# Surrogate-model predictions for possibly hypothetical materials

| formula | symmetry | case | theory | remark | result |
|---|---|---|---|---|---|
| Zr2TiO6 | P-62m | - | ML-r²SCAN | - | formation energy -3.45 eV per atom |
| Zr7Sc10Si3Mo4(211) surface | P4332 | - | ML-r²SCAN | - | surface energy 1.70 J/m² |
| TaSe | R-3m | - | ML-r²SCAN+D4 | - | bulk modulus 53 GPa |
| Rb6GeO4(SO4) | I41/amd | paired Rb-on-Ge and Ge-on-Rb antisites, charge: 0 | ML-r²SCAN | - | energy to exchange two nearby atoms 5.13 eV |
| CoZn3Pd(PO4)3(11-1) surface | C2/c | - | ML-r²SCAN+rVV10 | - | surface energy 0.95 J/m² |
| film of tetragonal CuPN2(101) on orthorhombic Ba3P4(110) | - | - | ML-r²SCAN+rVV10 | this method failed a lab check | work of separation 1.79 J/m² |
| Fe2Ni4N | Cmmm | - | ML-r²SCAN | - | bulk modulus 203 GPa |
| Fe2Co | Cmmm | - | ML-PBEsol | - | phonon-limited resistivity at 300 K 3.21 μΩ cm |
| KCo2H | P-4m2 | - | ML-r²SCAN | - | predicted band gap 0.00 eV |
| Ac2Ag3Zn2 | Cmcm | - | ML-r²SCAN | - | plasma frequency 3.35 eV |
| NpO(AsO4) | C2/c | - | ML-r²SCAN | - | hole mass 9.8 m_e |
| CsCrGe2Cl8 | P-3 | - | ML-r²SCAN+U+rVV10 | - | predicted band gap 2.13 eV |